* Ti (P6₃/mmc, hexagonal), single silicon impurity atom: ML-r²SCAN ΔH_sol (elemental solute reference) -1.37 eV
* Rb2BeGeTe4 (Cc): ML-r2SCAN+rVV10 isotropic average of the lattice thermal conductivity tensor at room temperature without isotopic disorder (phonon Boltzmann equation, r2SCAN meta-GGA) 0.49 W/mK